Values estimated by a neural network for materials that may not exist (not simulated directly).

Task: estimate the ML-DFT-r2SCAN result for B12Ni4Rh8YZr2 in P-4m2, No. 115.
Answer: ω_p 2.74 eV

Task: estimate the ML-DFT-r2SCAN result for Cu2NbZn in P4/mmm, No. 123.
Answer: ω_p 6.62 eV

Task: estimate the ML-DFT-r2SCAN result for Bi2Fe8Ni3 in Cmmm, No. 65.
Answer: ω_p 4.12 eV

Q: What does ML-DFT-r2SCAN give for Hf2NbMn3 in P21/m?
A: The ω_p is 2.11 eV.

Task: estimate the ML-DFT-r2SCAN result for Ag2BSc6Se9Ta2 in I-43m, No. 217.
Answer: ω_p 1.51 eV

Task: estimate the ML-DFT-r2SCAN result for Co4P9Si27Zn12 in I-42m, No. 121.
Answer: ω_p 1.56 eV

Task: estimate the ML-DFT-r2SCAN result for AuSc2Zn in P4/mmm, No. 123.
Answer: ω_p 4.56 eV

Task: estimate the ML-DFT-r2SCAN result for Hf4Mo9Nb2Ti6 in C2/m, No. 12.
Answer: ω_p 3.46 eV

Q: What does ML-DFT-r2SCAN give for Ge3HfIr4Y2 in P-4m2, No. 115?
A: The ω_p is 2.99 eV.

Q: What does ML-DFT-r2SCAN give for Pd3Rh3W2 in Amm2, No. 38?
A: The ω_p is 3.48 eV.

Q: What does ML-r2SCAN+U give for Gd6IrNiO8 in P4/mmm, No. 123?
A: The ω_p is 2.57 eV.

Task: estimate the ML-DFT-r2SCAN result for Ac3ZnGe in C2/m.
Answer: ω_p 2.02 eV

Q: What does ML-DFT-r2SCAN give for As4HfLu2Mg in I4/mmm, No. 139?
A: The ω_p is 2.17 eV.

Q: What does ML-DFT-r2SCAN give for Y3PdAu2 in P4/mbm?
A: The ω_p is 4.84 eV.

Task: estimate the ML-DFT-r2SCAN result for SrZn in Pnma.
Answer: ω_p 3.51 eV

Q: What does ML-DFT-r2SCAN give for Ge8Ir7Nb8Pt in P-421m, No. 113?
A: The ω_p is 2.21 eV.

Task: estimate the ML-DFT-r2SCAN result for LiNiScSi3 in I4/mmm, No. 139.
Answer: ω_p 3.55 eV

Task: estimate the ML-DFT-r2SCAN result for Au2InLa in Pmmn, No. 59.
Answer: ω_p 4.10 eV

Task: estimate the ML-DFT-r2SCAN result for TiCu3Al in R-3m.
Answer: ω_p 3.47 eV

Q: What does ML-DFT-r2SCAN give for OSe2Ti6 in R-3, No. 148?
A: The ω_p is 1.85 eV.

Task: estimate the ML-DFT-r2SCAN result for Al5NbRh2 in C2/m, No. 12.
Answer: ω_p 3.14 eV

Task: estimate the ML-DFT-r2SCAN result for AgAu3CuIn2Mg in P63/mmc, No. 194.
Answer: ω_p 6.72 eV

Task: estimate the ML-DFT-r2SCAN result for CaPd4 in P41212, No. 92.
Answer: ω_p 3.21 eV

Task: estimate the ML-DFT-r2SCAN result for Co2NiMo6Pt3 in C2/m.
Answer: ω_p 3.58 eV